Output of a DFT surrogate for known or invented materials:

[ML-DFT-r2SCAN] Ca3 Ge3 Ir1 (C2/m): universal anisotropy index A^U = 0.24